Estimated by a model fitted to DFT

Sr<sub>3</sub>GeO (100)/SrCl<sub>2</sub> (110) interface by ML-predicted r2SCAN+rVV10 → work of interfacial separation 0.7 J/m²